These calculated values have been blurred a little, so none is exact

At the approximate HSE06 level, substitutional Sr on the Hf sublattice paired with substitutional Y on the Hf sublattice in polar orthorhombic HfO2 (remark: the host may rearrange around Sr_Hf–Y_Hf(+1)) shows a E(+1/0) − E_VBM of 0.32 eV.